Machine-learning estimates, not calculations

{"formula": "4H-SiC", "case": "vacancy-mediated K diffusion on the C sublattice, -1 charge state", "xc": "ML-DFT-r2SCAN", "migration barrier [eV]": 4.04}
{"formula": "wurtzite ZnO", "case": "vacancy-mediated Ti diffusion on the Zn sublattice, neutral", "xc": "estimated DFT-r2SCAN", "migration barrier [eV]": 1.56}